A fitted model's guesses:

Q: What does ML-r²SCAN give for the (102) surface of MnCoIr6 in P4/mmm?
A: The ΔE_COOH* (r2SCAN) is -1.5 eV.

Task: estimate the ML-r²SCAN result for Ga3FeGeTe4 in P2_1/c.
Answer: effective hole mass 1.5 m₀

Task: estimate the ML-r²SCAN+rVV10 with HSE06 band edges result for the YB12(110) (Fm-3m)/SiO2(101) (P4_12_12) contact (remark: this method failed a lab check).
Answer: electron injection barrier 2.8 eV

Task: estimate the ML-r²SCAN result for Zr5Ta4Ti2N5 in I4/mmm.
Answer: bulk modulus B_0 214 GPa

Q: What does ML-r²SCAN give for the (11-23) surface of KPaV2O8 in P-3m1 (from the bulk band edges)?
A: The E_vac − E_VBM is 7.9 eV.

Task: estimate the ML-HSE06 with spin–orbit coupling result for the interface of In0.4375Ga0.5625As0.4375Sb0.5625 with InSb grown on GaSb(110) (remark: this method failed a lab check).
Answer: conduction band step from the first layer to the second layer 0.4 eV

Task: estimate the ML-r²SCAN on a learned potential's paths result for oxygen diffusing interstitially in Ca4ZnO5 in R-3m (path: the easiest).
Answer: activation barrier for hopping 0.8 eV

Task: estimate the ML-r²SCAN result for the AlN(000-1)–Ca2In interface.
Answer: interface energy E_int 1.4 J/m²